A fitted model's guesses for materials that may not exist (not first-principles results):

TaZnAu4 (space group C2/m) was studied in ML-r²SCAN, where its L* value equals 77.5.